Estimates, from a fitted model

Columns: ML-estimated shear wave velocity [km/s]; ML-estimated bulk modulus B [gigapascals]
Mg1.4Zn0.6Si0.44Sn0.55Bi0.01 3.14 51
Al3Rh0.03Ni4.97 3.36 168
Ce6Al8Si12OsC 3.23 94
PrLi0.0444Na0.6956Bi1.9 1.55 44.9
Y2NiPd5 2.47 140
Ca3MoN4 (space group Pmn21, no. 31) 3.30 81
K3Ba2I4Br3 1.43 16.1
V0.95Cu0.05 2.65 168
Rh3Pt (space group Imm2, no. 44) 3.03 273
TiMoFe 3.25 201
Pb0.89Cd0.11Te 1.72 40.7
SnSb0.74Bi1.26Te4 1.69 34.6
K0.8Na0.2Br 1.72 16.1
W(BrO)2 1.71 27.9
Na2Ga3AgSe6 1.75 34.4
Ga0.2Cu2Ge0.8Se3 2.08 53